Estimates from a network trained on simulations (not first-principles results)

ML-r2SCAN gives NaBaNiH<sub>3</sub> (space group P6<sub>3</sub>/mmc) an effective hole mass of 2.04 m_e.
ML-r²SCAN with HSE06 band edges predicts that N substituting for O in Ca<sub>5</sub>Ge<sub>3</sub>O<sub>11</sub> (space group P-1) (growth conditions giving the lowest defect formation energy) (remark: further charges may be stable) has an energy of defect formation with the Fermi level at the gap centre of 2.05 eV.